Mg3AlN [Pm-3m], (221) surface by ML-RPBE => RPBE adsorption energy of CO -0.8 eV
monoclinic Nb2CuP [P21/m, monoclinic], (001) surface plane by ML-RPBE => RPBE adsorption energy of COOH -1.3 eV